Properties predicted by machine learning for possibly hypothetical materials (not calculations):

Crystal  Space group  Theory  Remark  Result
Pm-3m TbHg(100) on Fm-3m GeF3(100)  -  ML-r²SCAN+rVV10 with HSE06 band edges  this method failed a lab check; 4f levels left out  electron barrier height 1.05 eV
hexagonal Au₅Zr  P-62m  ML-r2SCAN meta-GGA  -  estimated electronic band gap 0.00 eV
trigonal SnMnTeO₆  P-31c  ML-r²SCAN+U and HSE06  -  static dielectric constant 10.6
orthorhombic Pu₂B₁₅Ru₂  Fddd  ML-r2SCAN meta-GGA  -  modulus of elasticity in shear 165 GPa
La2Y4Tl2Te3Au  Cmcm  ML-r²SCAN+rVV10  -  formation energy from the elements -1.19 eV per atom
amorphous La93Hf7 oxide  -  ML-r²SCAN+rVV10  a learned potential made the glass  density 6.43 g/cm^3
(110) double perovskite RuGdBa₂O₆ surface  -  ML-r2SCAN meta-GGA  -  valence band maximum below the vacuum level 4.72 eV
rhombohedral NbMg₄Fe  R3m  ML-DFT-LDA  -  bulk modulus 67 GPa